Estimates for ideal, clean interfaces

AgMg(110) on Ta-ended Ta2AlC(0001) (211 MAX structure)
functional: ML-r2SCAN+rVV10
remark: this method has passed no lab check, and failed one on pairs that react
work of separation: 3.22 J/m²

Ti5Si4(100) with a V3Sb(111) overlayer
functional: ML-r2SCAN+rVV10
work of separation: 4.34 J/m²

AlTaO4(010) with a NbGe2(10-10) overlayer
functional: ML-r2SCAN+rVV10
remark: this method failed a lab check: work of separation
work of separation: 1.5 J/m²

ScNiBi(110) with a WN(0001) overlayer
functional: ML-r2SCAN+rVV10
remark: this method failed a lab check: work of separation
work of separation: 3.37 J/m²

GaSe(0001) [P63/mmc] with a PtIn2(110) overlayer
functional: ML-r2SCAN+rVV10
remark: this method failed a lab check: work of separation
work of separation: 0.36 J/m²

bixbyite-type Pr2O3(100) with a V3Sn(100) overlayer
functional: ML-r2SCAN+rVV10
remark: this method failed a lab check: work of separation
work of separation: 2.04 J/m²

SrTiO3(110) with a V3Ge(110) overlayer
functional: ML-r2SCAN+rVV10
remark: this method failed a lab check: work of separation
work of separation: 2.57 J/m²

P63/mmc Cd(10-10) on P-3m1 BaMg2Sb2(10-11)
functional: ML-r2SCAN+rVV10
remark: this method failed a lab check: work of separation
work of separation: 0.71 J/m²

I4/mmm SnF4(001) on R-3m NaLuS2(0001)
functional: ML-r2SCAN+rVV10
work of separation: 0.5 J/m²

Hf(10-10) with a Ti(10-10) overlayer
functional: ML-r2SCAN+rVV10
work of separation: 3.96 J/m²

ilmenite-type CaSnO3(10-14) with a TmOI(001) overlayer
functional: ML-r2SCAN+rVV10
work of separation: 0.29 J/m²

TiPtGe(100) with a cubic CdS(110) overlayer
functional: ML-r2SCAN+rVV10
work of separation: 1.37 J/m²